At the ML-HSE06 + SOC level, the ZnTe0.6875S0.3125/MgSe0.5625S0.4375 heterojunction, pseudomorphic on GaAs(001) (remark: this method failed a lab check) shows a CBM of MgS0.4375Se0.5625 relative to ZnS0.3125Te0.6875 of 0.09 eV.

According to ML-HSE06 + SOC, the In0.5Ga0.5As0.4375P0.5625/GaAs heterojunction, pseudomorphic on Si0.75Ge0.25(001) (remark: this method failed a lab check) has a CBM of GaAs relative to In0.5Ga0.5As0.4375P0.5625 of 0.11 eV.